# ML estimates (not first-principles results)

ML-r2SCANh gives europium tantalum sulfide (EuTa2S6) (No. 60) (remark: without LO-TO splitting) a top optical phonon of 467 cm⁻¹.